Compound  Symmetry  Theory  Reflectance (450 nm) [%]
SrCaNi2  Amm2  ML-r²SCAN  48.3
Hf1 Sm2  P63/mmc, No. 194  ML-r²SCAN  58.7
La4 Ni3 Rh1  Pmm2, No. 25  ML-r²SCAN  55.0
Cu2 Ir14 Mg3 Rh9  I41/a, No. 88  ML-r²SCAN  71.4
Al1 Bi5 Nb4  P4/mmm, No. 123  ML-r²SCAN  53.6
Ge2 La2 Li1 Sn12 Ti10  R3, No. 146  ML-r²SCAN  48.5
ZrP2  P4/nmm  ML-r²SCAN  51.4
Ba2 Ge4 In1 Sn3  P-4m2, No. 115  ML-r²SCAN  60.1
Ga2 Ni5 Sn1  I4/mcm, No. 140  ML-r²SCAN  38.3
Co3 Pt1 Se8  C2/m, No. 12  ML-r²SCAN+rVV10  50.4
Cr1 In4 Ru3  Cm, No. 8  ML-r²SCAN  50.4
CaY4Ag4Pd2  Amm2  ML-r²SCAN  45.3
Sn5In4Hg  P4/mmm  ML-r²SCAN  85.6
La2Au3InSn4  P-4m2  ML-r²SCAN  56.8
Ag12 In1 Mg3  P4/mmm, No. 123  ML-r²SCAN  63.8
Y2Nb3  Cmce  ML-r²SCAN  55.2
In5 Ru1 Y1  P4/mmm, No. 123  ML-r²SCAN  54.5
As9 Mo1 Nd6 Sn3  P4/mbm, No. 127  ML-r²SCAN  46.2
C1 Cu2 P3 S2 V8  P3, No. 143  ML-r²SCAN  49.6
CaMg9Fe3  C2/m  ML-r²SCAN  65.4
In3 La1 Pd2  P6/mmm, No. 191  ML-r²SCAN  44.3
Al1 Bi4 Ni3 Te8  P-4m2, No. 115  ML-r²SCAN+rVV10  53.5
NbFeNiMn  P63mc  ML-r²SCAN  56.4
Zn4PdPt5  Pmmm  ML-r²SCAN  55.6
B12 La1 Sr1  P-62m, No. 189  ML-r²SCAN  29.3
B1 Hf6 N2  P-62m, No. 189  ML-r²SCAN  47.3
Er3Cr5Ga3Si3Ge  P3m1  ML-r²SCAN  48.6
Au9 Co7 Ir3 La2 Zn12  Cm, No. 8  ML-r²SCAN  56.0
C1 Co1 Ga1 Re2  P4/mmm, No. 123  ML-r²SCAN  46.4
Cu2 In3 Ni1 Y3  P-62m, No. 189  ML-r²SCAN  47.7
Ag2RhGa  P4/mmm  ML-r²SCAN  48.3
Ga1 Rh5 Sc4  P4/mmm, No. 123  ML-r²SCAN  34.3